Rough figures, taken from calculations and perturbed at random.

Applied to Mn migration by the vacancy mechanism in Ti (P63/mmc, hcp, on Ti's site, paired with a vacancy of Ti), approximate r2SCAN meta-GGA gives the solute–vacancy binding energy Eb (Eb > 0 for attraction) as about 0.11 eV.
For Cd in place of Ga or In at the interface of In0.5Ga0.5As on InP(001) (1.43×10¹⁴ per cm²), we find the approximate HSE06 hybrid DFT segregation energy from bulk InP to be about -0.2 eV.
With approximate HSE06+SOC, the valence band offset (Al₀.₈₁₂₅Ga₀.₁₈₇₅Sb relative to In₀.₆₈₇₅Ga₀.₃₁₂₅As) for the junction between AlGaSb (Al fraction 0.8125) and InGaAs (In fraction 0.6875) (substrate: InAs(001)) is about 0.2 eV.
In this work, the binding energy Eb (positive if bound) for S(Si)[+] + Se(Si)[+] ⇌ (S(Si)-Se(Si))[2+] for S on Si's site next to Se on Si's site in diamond cubic Si (Fd-3m) at the approximate r2SCAN meta-GGA level is about 1.93 eV.
Estimated ΔEc (barrier for electrons) for a-Zr₀.₆Si₀.₄O₂ on ML WS₂ (remark: a learned potential made the glass; this method failed its lab check) (approximate r²SCAN with hybrid band edges): about 1.5 eV.
Applied to the BiBrTe/HfSe₂ vdW heterojunction, approximate r²SCAN+rVV10 with HSE06 band edges gives the conduction band offset (BiBrTe relative to HfSe₂) as about -0.5 eV.
The p-type barrier height obtained with approximate r²SCAN with HSE06 band edges for AuCu in contact with Ge(100) (remark: this method failed its lab check) is about 0.1 eV.
The entry for a calcium atom occupying a hafnium lattice site adjacent to a titanium atom occupying a hafnium lattice site (Ca(Hf)–Ti(Hf)) in baddeleyite-type hafnium dioxide records the approximate PBE0 binding energy Eb (positive if bound) for Ca(Hf)[2-] + Ti(Hf)[-] ⇌ (Ca(Hf)-Ti(Hf))[3-] as about 0.0 eV.
If approximate r2SCAN meta-GGA is used for vacancy-assisted diffusion of substitutional gold on iridium sites in iridium (Ir) (Fm3̄m, fcc), the resulting highest saddle-point energy for solute jumps is about 1.5 eV.
